Estimates for ideal, clean interfaces

Pm-3m LaCd(110) on Pnma LaFeO3(100) by ML-r2SCAN+rVV10 (remark: this method failed a lab check: work of separation) → ideal work of separation 2.26 J/m^2
orthorhombic Pd3Te2(010)/cubic Ba2MgWO6(110) by ML-r2SCAN+rVV10 (remark: this method failed a lab check: work of separation) → ideal work of separation 0.78 J/m^2
Na(110) on Si-ended V3Si(111) (A15 structure) by ML-r2SCAN+rVV10 (remark: this method has passed no lab check, and failed one on pairs that react) → ideal work of separation 1.27 J/m^2
hexagonal Nb3S4(10-10)/cubic SiGe(110) by ML-r2SCAN+rVV10 (remark: this method failed a lab check: work of separation) → ideal work of separation 1.71 J/m^2
tetragonal KrF2(112)/rhombohedral NiTiO3(0001) by ML-r2SCAN+rVV10 → ideal work of separation 1.22 J/m^2
orthorhombic Li2PdO2(001)/orthorhombic RuAs2(010) by ML-r2SCAN+rVV10 → ideal work of separation 0.44 J/m^2
Pm-3m TbHg(100) on R-3c Ga2O3(01-12) by ML-r2SCAN+rVV10 (remark: this method failed a lab check: work of separation) → ideal work of separation 3.32 J/m^2
AgMg(110) on B-ended MoB2(0001) (rhombohedral MoB2 structure) by ML-r2SCAN+rVV10 (remark: this method has passed no lab check, and failed one on pairs that react) → ideal work of separation 2.53 J/m^2
Sr(001) on NiGe(111) (MnP structure) by ML-r2SCAN+rVV10 (remark: this method has passed no lab check, and failed one on pairs that react) → ideal work of separation 1.8 J/m^2
Pm-3m TbMg(100) on I41/amd MoB(001) by ML-r2SCAN+rVV10 → ideal work of separation 3.36 J/m^2
R-3m HgIn(10-14) on Fd-3m LaMg2(110) by ML-r2SCAN+rVV10 → ideal work of separation 2.08 J/m^2
hexagonal Ti2GaC(0001)/rhombohedral Bi2Se3(0001) by ML-r2SCAN+rVV10 (remark: this method failed a lab check: work of separation) → ideal work of separation 3.15 J/m^2